Output of a DFT surrogate for real and hypothetical materials (not first-principles results).

[ML-r2SCAN meta-GGA] Ga3Be gate electrode on amorphous Al2O3, with 4.5 O/nm² at the interface (remark: a learned potential made the glass): work of separation with slabs frozen at the interface geometry = 2.75 J m-2
[ML-HSE06 hybrid DFT] Sr2MoO5 in Pna21: ε_inf = 3.82